Estimates for ideal, clean interfaces

1. Fm-3m NaI(110) with a Fm-3m ScAs(100) overlayer: ML-predicted r²SCAN+rVV10 (remark: this method failed a lab check: work of separation) work of separation 0.4 J/m²
2. Fm-3m Li2Se(111) with a P4/mmm FePt(100) overlayer: ML-predicted r²SCAN+rVV10 (remark: this method failed a lab check: work of separation) work of separation 1.5 J/m²